Estimated by a model fitted to DFT

{"formula": "GaSb", "sg": "F-43m", "case": "Ga-site Zr with an adjacent Ga vacancy carrying total charge +2, zinc-blende", "xc": "estimated r2SCAN", "migration barrier [eV]": 1.85}